Output of a DFT surrogate for materials that may not exist (not first-principles results):

PdBi6Se14 [P21/c] / ML-r2SCAN / estimated electronic band gap 0.5 eV
a-Ti0.79P0.21O2.105 / ML-r2SCAN+rVV10 (remark: a learned potential made the glass) / tensile modulus 94 GPa
a-As25Se31Te44 / ML-r2SCAN+rVV10 (remark: a learned potential made the glass) / formation energy per atom 0.1 eV/atom
Ni2(OH)3Cl [P21/m], (121) face, from the bulk band edges / ML-HSE06 / valence band maximum below the vacuum level 6.9 eV
manganese (Mn) [I-43m], dilute limit of Nb doping / ML-r2SCAN / solution energy relative to the elemental solute -0.3 eV
a-Sb27Se41Si32 / ML-r2SCAN+D3 (remark: a learned potential made the glass) / formation energy per atom -0.1 eV/atom
In2TeS [Pmma] / ML-HSE06+D3 / estimated electronic band gap 0.8 eV
CaInAl3Si5O16 [P-1] / ML-r2SCAN+rVV10 / effective hole mass 9 m_e
TiAl(101) on a scheelite-type PbWO4(001) substrate / ML-r2SCAN+rVV10 with HSE06 band edges / ΦBn 1.1 eV
K6HBr3Cl2 [C2/m] / ML-r2SCAN+rVV10 / electron effective mass 0.8 m_e
monolayer TiS3 on NiSi2(111) / ML-r2SCAN+rVV10 / rigid work of separation 0.6 J/m²
Cs2Zn3Te4 [Ibam], (051) face / ML-r2SCAN+rVV10 / valence band maximum below the vacuum level 4.5 eV
a-K0.47Ge0.35W0.14P0.04O1.455 / ML-r2SCAN+rVV10 (remark: a learned potential made the glass) / tensile modulus 30 GPa
LuInO3 [Ibca], neutral O vacancy, O-rich / ML-r2SCANh / ΔEf 4.8 eV
Pa4Ta2Ti2Cd2O21 [P-1] / ML-r2SCAN / electron effective mass 10 m_e
SiSnPd4O12 [C2/m] / ML-HSE06 / optical permittivity ε_opt 6.2